Estimated by a model fitted to DFT

estimated DFT-r2SCAN run on SiC (No. 186), tin–vacancy pair moving on the silicon sublattice, 4H, +1 charge state finished: migration barrier = 6.4 eV